# Surrogate-model predictions for possibly hypothetical materials

orthorhombic AuLaBaTeSe2 in Cmcm, No. 63, V(La) center, under the most favorable growth conditions for the defect by ML-r2SCAN+rVV10 with HSE06 band edges (remark: further charges may be stable) → formation energy for EF in the middle of the band gap 1.2 eV
Dy2HgO4 in Fd-3m, Dy on Hg's site, in the growth that favours it most by ML-r2SCAN+rVV10 with HSE06 band edges (remark: further charges may be stable) → formation energy for EF in the middle of the band gap 0.3 eV
tetragonal Zn2AgBSe4 in I-42m, No. 121, Ge(B) center, under the most favorable growth conditions for the defect by ML-r2SCAN with HSE06 band edges (remark: further charges may be stable) → formation energy for EF in the middle of the band gap 1.0 eV
rhombohedral PuY2MgO6 in R3, No. 146, Li(Mg) center, under the most favorable growth conditions for the defect by ML-r2SCAN with HSE06 band edges (remark: further charges may be stable) → formation energy for EF in the middle of the band gap 0.3 eV